Task: estimate the ML-r2SCAN meta-GGA result for LaTi$_{2}$Pt$_{9}$ [P4/mmm].
Answer: plasma frequency 2.85 eV